ML-r2SCAN+rVV10 predicts that BeGe2P2 in No. 1 has a predicted E_gap of 0.58 eV.